Machine-learning estimates, not calculations

wurtzite gallium nitride (P6_3mc), Cu_i–Cr_i complex by surrogate HSE → complex binding energy for EF at the VBM (> 0 is attractive) -1.56 eV
β-gallium oxide (C2/m), O_i–Re_Ga complex by surrogate HSE → complex binding energy for Re_Ga^{+1} + O_i^{-2} → (Re_Ga-O_i)^{-1} (> 0 is attractive) 1.65 eV
diamond-cubic Ge (Fd-3m), Be on Ge's site next to C on Ge's site by ML-estimated HSE → complex binding energy for neutral pair from neutral constituents (> 0 is attractive) 0.05 eV
monoclinic HfO2 (P21/c), Nb on Hf's site next to W on Hf's site by ML-HSE → complex binding energy for Nb_Hf^{+1} + W_Hf^{0} → (Nb_Hf-W_Hf)^{+1} (> 0 is attractive) 0.05 eV
cassiterite (tin dioxide), La_Sn–As_O complex by ML-predicted HSE → complex binding energy for As_O^{+5} + La_Sn^{-1} → (As_O-La_Sn)^{+4} (> 0 is attractive) 3.03 eV
3C-silicon carbide (F-43m), Cl_C–Cl_C complex by ML-predicted HSE → complex binding energy for neutral pair from neutral constituents (> 0 is attractive) 0.45 eV
diamond (carbon), Co_i–I_C complex by ML-estimated HSE → complex binding energy for neutral pair from neutral constituents (> 0 is attractive) 2.73 eV
InGaZnO4 (IGZO) (P2/m), S_O–Cd_Ga complex, ordered alloy structure by surrogate HSE → complex binding energy for neutral pair from neutral constituents (> 0 is attractive) 0.89 eV
quartz (silica) (P3_221), Li_i–Al_Si complex by ML-predicted HSE → complex binding energy for Al_Si^{-1} + Li_i^{+1} → (Al_Si-Li_i)^{0} (> 0 is attractive) 1.28 eV
diamond cubic silicon, Ni_Si–Ge_Si complex by surrogate HSE → complex binding energy for EF at the VBM (> 0 is attractive) 0.09 eV
α-Al2O3 (R-3c), C on O's site next to interstitial Cu by surrogate HSE → complex binding energy for C_O^{+2} + Cu_i^{+2} → (C_O-Cu_i)^{+4} (> 0 is attractive) -0.37 eV
tetragonal strontium titanate, Zr_Ti–Y_Ti complex by estimated HSE → complex binding energy for Y_Ti^{-1} + Zr_Ti^{0} → (Y_Ti-Zr_Ti)^{-1} (> 0 is attractive) -0.2 eV
wurtzite ZnO (P63mc), interstitial Mn next to interstitial N by estimated HSE → complex binding energy for Mn_i^{+2} + N_i^{+1} → (Mn_i-N_i)^{+3} (> 0 is attractive) 1.11 eV
cubic gallium arsenide, S_As–Mo_Ga complex by ML-predicted HSE → complex binding energy for Mo_Ga^{-1} + S_As^{+1} → (Mo_Ga-S_As)^{0} (> 0 is attractive) 0.8 eV
2H-tungsten disulfide (P6_3/mmc), Sn_W–C_W complex by ML-HSE → complex binding energy for C_W^{0} + Sn_W^{0} → (C_W-Sn_W)^{0} (> 0 is attractive) 0.55 eV
w-aluminum nitride, O_i–Fe_Al complex by estimated HSE → complex binding energy for Fe_Al^{-1} + O_i^{-2} → (Fe_Al-O_i)^{-3} (> 0 is attractive) -0.59 eV